Machine-learning estimates, not calculations

ML-estimated r2SCAN+rVV10 gives Pd4Se (001) [P-421c]/HfSiS (001) [P4/nmm] a work of separation of 1.6 J/m².
ML-estimated r2SCAN+rVV10 gives Hf5Si3 (0001) [P63/mcm]/NiSi2 (111) [Fm-3m] a work of separation of 3.3 J/m².
ML-estimated r2SCAN+rVV10 gives AgCd2GaS4 (100) [Pmn21]/ScAuSn (110) [F-43m] a work of separation of 1.5 J/m².
ML-estimated r2SCAN+rVV10 predicts that In4Se3 (010) [Pnnm]/ScF3 (100) [Pm-3m] has a work of separation of 0.3 J/m².
ML-estimated r2SCAN+rVV10 gives P-3m1 Sc2C(0001) on Im-3m Na(100) a work of separation of 1 J/m².
ML-estimated r2SCAN+rVV10 predicts that Ru5Si3 (100) [Pbam]/ZrAl3 (001) [I4/mmm] has a work of separation of 4.3 J/m².
ML-estimated r2SCAN+rVV10 gives the interface between Al (001) and ZnF2 (110) (remark: this method failed a lab check: a work of adhesion's change between two substrates) a work of separation of 0.6 J/m².
ML-estimated r2SCAN+rVV10 predicts that P-3m1 MgBe2N2(0001) on P-4m2 AlGaAs2(100) [zincblende (110)] has a work of separation of 0.5 J/m².
ML-estimated r2SCAN+rVV10 predicts that SiO2 (101) [P41212]/NiTiO3 (0001) [R-3] has a work of separation of 1.3 J/m².
ML-estimated r2SCAN+rVV10 gives Nb2B3 (010) [Cmcm]/Zr (10-10) [P63/mmc] a work of separation of 4.2 J/m².
ML-estimated r2SCAN+rVV10 gives Ti3AlC2 (0001) [P63/mmc]/Pt (111) [Fm-3m] a work of separation of 6 J/m².
ML-estimated r2SCAN+rVV10 predicts that the interface between Nb (110) and Na2O (110) (remark: this method failed a lab check: a work of adhesion's change between two substrates) has a work of separation of 1.7 J/m².
ML-estimated r2SCAN+rVV10 predicts that Fm-3m NaI(100) on Pm-3m KZnF3(100) has a work of separation of 0.4 J/m².
ML-estimated r2SCAN+rVV10 gives PdHg (101) [P4/mmm]/Hf3Al3C5 (0001) [P63/mmc] a work of separation of 2.9 J/m².
ML-estimated r2SCAN+rVV10 predicts that Ir (111) [Fm-3m]/HgCdO2 (11-1) [C2/m] (remark: this method failed a lab check: work of separation) has a work of separation of 1.6 J/m².
ML-estimated r2SCAN+rVV10 gives NaI (100) [Fm-3m]/PbSe (110) [Fm-3m] a work of separation of 0.3 J/m².
ML-estimated r2SCAN+rVV10 gives Fm-3m ZrO2(110) on P-6m2 GaSe(0001) a work of separation of 0.5 J/m².
ML-estimated r2SCAN+rVV10 gives P6/mmm LaCu2(0001) on Pnma TiSi(001) a work of separation of 2.9 J/m².
ML-estimated r2SCAN+rVV10 predicts that Fd-3m LaMg2(111) on Pnma BaCO3(001) (remark: this method failed a lab check: work of separation) has a work of separation of 0.9 J/m².
ML-estimated r2SCAN+rVV10 predicts that P-3m1 Ti2O(10-10) on P63/mmc RhTe(10-10) has a work of separation of 3.6 J/m².
ML-estimated r2SCAN+rVV10 gives YNi2 (100) [Fd-3m]/TbAs (100) [Fm-3m] a work of separation of 2.2 J/m².
ML-estimated r2SCAN+rVV10 gives CuS (0001) [P63/mmc]/RbNdS2 (0001) [R-3m] (remark: this method failed a lab check: work of separation) a work of separation of 0.4 J/m².
ML-estimated r2SCAN+rVV10 gives Pm-3m NbO(100) on Im-3m Ra(110) a work of separation of 1.5 J/m².
ML-estimated r2SCAN+rVV10 gives Fm-3m Co(100) on Cmcm La3TaO7(001) (remark: this method failed a lab check: work of separation) a work of separation of 1.3 J/m².